Approximate values: calculated results with some random noise added.

According to approximate HSE06 + spin-orbit coupling, the conduction band offset ΔE$_{c}$ (positive if lower in Hg$_{0.25}$Zn$_{0.75}$Te) for the Hg$_{x}$Zn$_{1-x}$Te (x = 0.25)/CdSe$_{1-x}$Te$_{x}$ (x = 0.5625) heterojunction (substrate: Hg$_{0.25}$Zn$_{0.75}$Te(001)) equals about -0.34 eV.
The approximate r2SCAN number for the three-dimensional migration energy of vacancy-assisted diffusion of substitutional Ag on Au sites in Au (Fm$\bar{3}$m, #225, fcc) is 0.5 eV.
According to approximate r2SCAN+rVV10 with HSE06 band edges, the valence band offset ΔE$_{v}$ (positive if lower in CdSe) for Fm-3m PbTe(100) on P63mc CdSe(11-20) equals about 1.1 eV.
Checked the approximate HSE06 (3-/4-) defect level below the bottom of the conduction band for C on O's site next to Ca on Hf's site in monoclinic HfO2 (P21/c) and got 1.1 eV.
The table lists the approximate r2SCAN+rVV10 with HSE06 band edges conduction band offset ΔE$_{c}$ (positive if lower in BaTe) for P42/mnm MnF2(100) on Fm-3m BaTe(100) as about 1.21 eV.
The entry for orthorhombic Mo$_{2}$C (101)/rhombohedral BaNiF$_{6}$ (11$\bar{2}$0) (remark: this method failed a lab check: a barrier's change between two metals on one substrate) records the approximate r2SCAN+rVV10 with HSE06 band edges hole injection barrier as 3.35 eV.
Evaluating the valence band offset ΔE$_{v}$ (positive if lower in AgTaO$_{3}$) for the NaNbO$_{3}$/AgTaO$_{3}$ heterojunction (substrate: AgTaO$_{3}$(001)) with approximate dielectric-dependent hybrid + spin-orbit coupling gives about -0.57 eV.
Within approximate r2SCAN, the metastable (1-/2-) defect level above the top of the valence band for an Y–Sr defect pair (Y$_{\mathrm{Hf}}$–Sr$_{\mathrm{Hf}}$) in ferroelectric orthorhombic HfO$_{2}$ comes to 0.45 eV.
